# ML estimates for possibly hypothetical materials (not first-principles results)

YPd3 [Pm-3m] by ML-DFT (r2SCAN) → Re εr at 633 nm wavelength 19.2
Sc3Rh2PdGa3 [P-62m] by ML-DFT (r2SCAN) → Re εr at 633 nm wavelength 2.4
ZrS [P63/mmc] by ML-DFT (r2SCAN) → Re εr at 633 nm wavelength -1.4
Sc4SbP2O [P2/m] by ML-DFT (r2SCAN) → Re εr at 633 nm wavelength 7.8
Cu2Ru3Sn2 [R3m] by ML-DFT (r2SCAN) → Re εr at 633 nm wavelength -3.0
Lu2Sc2Ta [I4/mmm] by ML-DFT (r2SCAN) → Re εr at 633 nm wavelength -2.7
Nb6WMn [I4/mmm] by ML-DFT (r2SCAN) → Re εr at 633 nm wavelength -7.8
BaCa2Zn6Au24 [P4/mmm] by ML-DFT (r2SCAN) → Re εr at 633 nm wavelength -13.8
Pd3CuGa4 [R3] by ML-DFT (r2SCAN) → Re εr at 633 nm wavelength 0.8
LuRuB4 [Pbam] by ML-DFT (r2SCAN) → Re εr at 633 nm wavelength 9.2
PdIr3S8 [C2/m] by ML-r2SCAN+rVV10 → Re εr at 633 nm wavelength 6.0
NiPdAu2 [P4/mmm] by ML-DFT (r2SCAN) → Re εr at 633 nm wavelength -9.6